compound & space group & functional & electron DOS effective mass [mₑ] \\
\hline
hexagonal KCr$_3$Se$_3$ & P6$_3$/m, hexagonal & ML-DFT (r2SCAN) & 3.4 \\